Estimates, from a fitted model

Columns: ML-estimated static relative permittivity; ML-estimated forbidden gap [electronvolts]; ML-estimated incompressibility [GPa]; ML-estimated formation enthalpy [eV atom⁻¹]
Tl0.75K0.25NbSiO5 [C2/c] = 33.4, 3.5, 76, -2.7
Ba2NiGe2O7 = 9.0, 4.1, 89, -2.4
Sr2GdTaO6 = 28.4, 4.7, 144, -3.5
I2PbCoO6 = 11.1, 3.0, 43.3, -0.9
Ca2TaAuS6 = 19.0, 1.3, 54, -1.3
GaP0.7Sb0.3 = 12.8, 1.7, 78, -0.40
RbBi4TeAsSe7 = 78, 0.45, 34.0, -0.41
Sc4Au2O9 = 14.3, 2.5, 164, -2.7
ZnO0.4S0.6 = 9.0, 3.0, 97, -1.3
Sr3O4 = 12.5, 3.8, 89, -2.7
AgBiSWO8 = 27.4, 3.0, 67, -1.5
Rb2ZrNb2O8 = 45.2, 3.7, 81, -2.9
V3FeO9 = 12.4, 1.7, 65, -2.2
BiDyO3 [Pnma] = 34.4, 2.8, 99, -2.5
RbTaPbO4 = 45.1, 3.5, 57, -2.4
Ca2SnF6 = 12.1, 5.7, 62, -3.5